Pt3Sn/Si(110) Schottky junction by ML-r²SCAN => γ_int -1.28 J m-2
ErS/BAs(001) Schottky junction by ML-r²SCAN => γ_int 0.23 J m-2
ScNi2Ga/ZnO(0001) Schottky junction by ML-r²SCAN => γ_int -3.10 J m-2
Au3Cu on InAs(110) by ML-r²SCAN => γ_int 0.56 J m-2
NbB2 on c-BN(110) by ML-r²SCAN => γ_int 3.87 J m-2
Yb on Ge(111) by ML-r²SCAN => γ_int -1.73 J m-2
RuGa on GaN(0001) by ML-r²SCAN => γ_int 1.75 J m-2
AuZn/InP(001) Schottky junction by ML-r²SCAN => γ_int 0.59 J m-2
RhSb/AlN(0001) Schottky junction by ML-r²SCAN => γ_int 2.32 J m-2
TiIr on GaAs(110) by ML-r²SCAN => γ_int 0.74 J m-2
Ni3Si/GaP(110) Schottky junction by ML-r²SCAN => γ_int 1.09 J m-2
RhSi on GaAs(110) by ML-r²SCAN => γ_int 1.26 J m-2
TiC on 6H-SiC(000-1) by ML-r²SCAN => γ_int 1.07 J m-2
Cd/InGaAs2(110) Schottky junction by ML-r²SCAN => γ_int 0.49 J m-2
YGa2/CdTe(110) Schottky junction by ML-r²SCAN => γ_int 0.19 J m-2
TiCr2 on ZnTe(001) by ML-r²SCAN => γ_int 0.75 J m-2